According to ML-r2SCAN meta-GGA, PaUO5 [C2/c] has a predicted Eg^SOC of 1.1 eV.

According to ML-HSE06 hybrid DFT, Y3ScO6 [Ia-3] has a predicted Eg^SOC of 5.2 eV.

At the ML-r2SCAN+U level, ZnGeSn2O6 [R3] shows a predicted Eg^SOC of 1.6 eV.

At the ML-HSE06 hybrid DFT level, samaria [Cmc21] (remark: 4f levels left out) shows a predicted Eg^SOC of 5.1 eV.

According to ML-HSE06 hybrid DFT, Ca5P6Pb2S16 [P21] has a predicted Eg^SOC of 2.8 eV.

At the ML-r2SCAN meta-GGA level, ErBiO3 [R3c] (remark: 4f levels left out) shows a predicted Eg^SOC of 3.2 eV.

According to ML-r2SCAN meta-GGA, La2CoMg3Ge4 [P-4m2] has a predicted Eg^SOC of 0.0 eV.

At the ML-HSE06 hybrid DFT level, FeGeNO6 [Pmn21] shows a predicted Eg^SOC of 3.8 eV.

According to ML-r2SCAN meta-GGA, Ag2Au2Mn7 [R-3] has a predicted Eg^SOC of 0.0 eV.

According to ML-HSE06 hybrid DFT, LaZnS [P4/nmm] has a predicted Eg^SOC of 0.0 eV.

According to ML-HSE06 hybrid DFT, AcInTeSe [I-4m2] has a predicted Eg^SOC of 0.9 eV.

At the ML-r2SCAN meta-GGA level, YAl2In3Te2 [F222] shows a predicted Eg^SOC of 0.0 eV.